Machine-learning estimates for real and hypothetical materials (not simulated directly).

MnHg2In4Sb2 (space group C2/m) by ML-DFT-r2SCAN → K_0 38.7 GPa
Mo3Pt2Te (space group P4132) by ML-DFT-r2SCAN → formation energy -0.11 eV atom⁻¹